Predictions of a model fitted to DFT for known or invented materials (not first-principles results)

We ran ML-r²SCAN on CdMg2CaTe4 (P2_1/c, monoclinic) and found that its ionic permittivity is 4.54.
When BiMn2Au3S6 (Fddd, orthorhombic) is calculated with ML-r²SCAN, the ionic permittivity is 10.0.
When La2C3N6 (R-3c, rhombohedral) is calculated with ML-r²SCAN, the ionic permittivity is 6.4.
We ran ML-r²SCAN on CdNa2Si3O8 (P2_1, monoclinic) and found that its ionic permittivity is 4.05.
When SnZr3O8 (P-1, triclinic) is calculated with ML-r²SCAN, the ionic permittivity is 16.6.
When MnP2O6 (P-31m, trigonal) is calculated with ML-PBEsol+U, the ionic permittivity is 6.4.
We ran ML-r²SCAN on MoScYO6 (R3, rhombohedral) and found that its ionic permittivity is 24.6.
When CaGe6N8 (Imm2, orthorhombic) is calculated with ML-r²SCAN, the ionic permittivity is 10.5.